Output of a DFT surrogate for materials that may not exist (not simulated directly)

V4Ga2Ag5Sn2Au5 (space group P2/m, monoclinic) was studied in ML-r2SCAN, where its visible light transmittance of a 10 nm film equals 21.4 %.
CuW23N48 (space group C222, orthorhombic) was studied in ML-r2SCAN, where its visible light transmittance of a 10 nm film equals 59.4 %.
MnCr2Ni4Mo (space group P-42m) was studied in ML-r2SCAN, where its visible light transmittance of a 10 nm film equals 13.5 %.
Within ML-r2SCAN+rVV10, Ca2RhAl (space group R-3, rhombohedral) is found to have a visible light transmittance of a 10 nm film of 40.8 %.
Al13Pd2Au24 (space group R-3c, rhombohedral) was studied in ML-r2SCAN, where its visible light transmittance of a 10 nm film equals 24.6 %.
Fe2InSi2 (space group Pbam, orthorhombic) was studied in ML-r2SCAN, where its visible light transmittance of a 10 nm film equals 23.8 %.
Within ML-r2SCAN, TaIn2Ga2NiPt6 (space group P-1, triclinic) is found to have a visible light transmittance of a 10 nm film of 21.4 %.
Y3PdGe3 (space group C2/m, monoclinic) was studied in ML-r2SCAN, where its visible light transmittance of a 10 nm film equals 30.6 %.
MgRhSb3 (space group C2/m) was studied in ML-r2SCAN, where its visible light transmittance of a 10 nm film equals 19.7 %.
Within ML-r2SCAN, BaAl9ZnRh3 (space group P-62m, hexagonal) is found to have a visible light transmittance of a 10 nm film of 23.9 %.
Within ML-r2SCAN, Ba5Ag3 (space group I4/mcm, tetragonal) is found to have a visible light transmittance of a 10 nm film of 52.1 %.
Within ML-r2SCAN, Ca3Ta2In3 (space group P-62m, hexagonal) is found to have a visible light transmittance of a 10 nm film of 29.5 %.
Within ML-r2SCAN, Hf5Rh3 (space group P63/mcm, hexagonal) is found to have a visible light transmittance of a 10 nm film of 20.3 %.
Zr5Pd (space group Cmmm, orthorhombic) was studied in ML-r2SCAN, where its visible light transmittance of a 10 nm film equals 23.0 %.
Sr10InAsOs2PdN8 (space group I4/mmm) was studied in ML-r2SCAN, where its visible light transmittance of a 10 nm film equals 61.3 %.
Ni8InP2 (space group C2/m, monoclinic) was studied in ML-r2SCAN, where its visible light transmittance of a 10 nm film equals 28.5 %.
Within ML-r2SCAN, Mn8V7InRu14Au3 (space group Fm-3m, cubic) is found to have a visible light transmittance of a 10 nm film of 10.5 %.
Within ML-r2SCAN, Se6Ac2ON3 (space group C2/m, monoclinic) is found to have a visible light transmittance of a 10 nm film of 74.7 %.
Within ML-r2SCAN, TaSrNiAs (space group P21/m, monoclinic) is found to have a visible light transmittance of a 10 nm film of 34.6 %.
Within ML-r2SCAN, Mn9Zn2CuNi6Pt12 (space group P4/m) is found to have a visible light transmittance of a 10 nm film of 16.2 %.
Within ML-r2SCAN, Zr3Fe3IrGe2 (space group P-62m, hexagonal) is found to have a visible light transmittance of a 10 nm film of 23.6 %.
PtMg4Zn2 (space group P42) was studied in ML-r2SCAN, where its visible light transmittance of a 10 nm film equals 20.3 %.
Within ML-r2SCAN, ErOsAl (space group Pnma, orthorhombic) is found to have a visible light transmittance of a 10 nm film of 20.3 %.
Within ML-r2SCAN, NdNi2Si2 (space group I4/mmm) is found to have a visible light transmittance of a 10 nm film of 42.9 %.